Surrogate-model predictions

[ML-DFT (r2SCAN)] HfO₂ (hafnium oxide) in Pca2₁, Feᵢ migration, polar orthorhombic, 3+ charge state: migration barrier = 2.89 eV